Estimated by a model fitted to DFT

- monoclinic HfO2 (space group P21/c), C on O's site next to Fe on Hf's site: ML-HSE06 binding energy (positive if they attract) (C_O(-2) + Fe_Hf(-2) → C_O–Fe_Hf(-4)) -1.16 eV
- wurtzite gallium nitride, tungsten–chromium defect pair (W_Ga–Cr_i): ML-HSE06 binding energy (positive if they attract) (W_Ga(+1) + Cr_i(0) → W_Ga–Cr_i(+1)) 1.16 eV